Within ML-PBEsol with spin–orbit coupling, HfSiTe2S6 in R-3m is found to have a room-temperature resistivity of 74 micro-ohm cm.

ScTa2 in Fd-3m was studied in ML-PBEsol, where its room-temperature resistivity equals 78 micro-ohm cm.

monoclinic Pd-In compound PdIn2 in #12 was studied in ML-PBEsol with spin–orbit coupling, where its room-temperature resistivity equals 14 micro-ohm cm.

Within ML-r2SCAN, trigonal Hf3VSb2C2 in #156 is found to have a room-temperature resistivity of 33 micro-ohm cm.